Learned estimates of DFT results for known or invented materials (not first-principles results).

1. Cmce Ta3I7(001) with a P63/mmc Hf3Al3C5(0001) overlayer: ML-r2SCAN+rVV10 (remark: this method failed a lab check) work of interfacial separation 0.8 J/m^2
2. Zr2Nb4Mg3C3 (space group C2/c): ML-r²SCAN Drude plasma energy ħΩ_p 2.4 eV
3. CoAl(110) coating on NiSi2(110): ML-r2SCAN+rVV10 (remark: this method failed a lab check) work of separation (WoS) 3.4 J/m^2
4. Lu7RhV8O32 (space group I-4): ML-r2SCANh estimated E_gap 2.3 eV
5. Ti3TaN4 (space group Pm-3m): ML-PBEsol with spin–orbit coupling electron-phonon resistivity at 300 K 17 micro-ohm cm
6. BiCu on amorphous Al2O3: ML-r²SCAN (remark: a learned potential made the glass; this method failed a lab check) eWF 4.4 eV
7. TiZn2 on AlGaSb2(001): ML-r2SCAN with HSE06 band edges (remark: this method failed a lab check) Schottky barrier to the conduction band 0.5 eV
8. AlP0.8125As0.1875–GaP0.625As0.375 heterointerface, pseudomorphic on GaP(110): ML-HSE06 with spin–orbit coupling (remark: this method failed a lab check) CBM of GaAs0.375P0.625 relative to AlAs0.1875P0.8125 0.5 eV